Task: estimate the ML-r2SCAN+rVV10 result for a Cu(001) coating on Li2O(111) (remark: this method failed a lab check).
Answer: work of adhesion (capped at twice the metal surface energy) 0.65 J m-2

Task: estimate the ML-r2SCAN+rVV10 result for a Pb(111) coating on Mo2N(001) (remark: this method failed a lab check).
Answer: work of adhesion (capped at twice the metal surface energy) 0.92 J m-2

Task: estimate the ML-r2SCAN+rVV10 result for a Be(0001) coating on Ta2C(01−12) (remark: this method failed a lab check).
Answer: work of adhesion (capped at twice the metal surface energy) 3.37 J m-2

Task: estimate the ML-r2SCAN+rVV10 result for Cu(001) on NiGe(011) (MnP structure) (remark: this method failed a lab check).
Answer: work of adhesion (capped at twice the metal surface energy) 2.60 J m-2

Q: What does ML-r2SCAN+rVV10 give for an Au(001) coating on YVO4(110) (remark: this method failed a lab check)?
A: The work of adhesion (capped at twice the metal surface energy) is 0.54 J m-2.

Q: What does ML-r2SCAN+rVV10 give for AgMg(110) on LiCl(110) (rock salt structure) (remark: this method failed a lab check)?
A: The work of adhesion (capped at twice the metal surface energy) is 0.458 J m-2.

Task: estimate the ML-r2SCAN+rVV10 result for a Cd(0001) coating on B-terminated Mo2B(001) (remark: this method failed a lab check).
Answer: work of adhesion (capped at twice the metal surface energy) 0.93 J m-2

Task: estimate the ML-r2SCAN+rVV10 result for a Tl(0001) coating on LaOCl(001) (remark: this method failed a lab check).
Answer: work of adhesion (capped at twice the metal surface energy) 0.282 J m-2

Q: What does ML-r2SCAN+rVV10 give for a Pt(001) coating on Ti-terminated TiB2(0001) (remark: this method failed a lab check)?
A: The work of adhesion (capped at twice the metal surface energy) is 4.87 J m-2.

Task: estimate the ML-r2SCAN+rVV10 result for La(111) on LiF(001) (rock salt structure) (remark: this method failed a lab check).
Answer: work of adhesion (capped at twice the metal surface energy) 0.357 J m-2

Task: estimate the ML-r2SCAN+rVV10 result for a Ni(001) coating on Ta2C(01−11) (remark: this method failed a lab check).
Answer: work of adhesion (capped at twice the metal surface energy) 4.56 J m-2

Task: estimate the ML-r2SCAN+rVV10 result for a Sr(001) coating on ZnAl2O4(001) (remark: this method failed a lab check).
Answer: work of adhesion (capped at twice the metal surface energy) 0.83 J m-2

Task: estimate the ML-r2SCAN+rVV10 result for Mo(110) on O-ended PdCoO2(0001) (delafossite structure) (remark: this method failed a lab check).
Answer: work of adhesion (capped at twice the metal surface energy) 4.66 J m-2

Task: estimate the ML-r2SCAN+rVV10 result for a Pb(111) coating on LiCl(110) (remark: this method failed a lab check).
Answer: work of adhesion (capped at twice the metal surface energy) 0.277 J m-2

Task: estimate the ML-r2SCAN+rVV10 result for a Cu3Au(111) coating on Mo-terminated Mo2B(001) (remark: this method failed a lab check).
Answer: work of adhesion (capped at twice the metal surface energy) 3.30 J m-2

Q: What does ML-r2SCAN+rVV10 give for Cu3Au(111) on LaInO3(001) (orthorhombic perovskite structure) (remark: this method failed a lab check)?
A: The work of adhesion (capped at twice the metal surface energy) is 1.29 J m-2.